Values estimated by a neural network for real and hypothetical materials (not first-principles results):

Q: What does ML-r2SCAN and r2SCAN+rVV10 give for HgICl [No. 62]?
A: The birefringence is 0.416.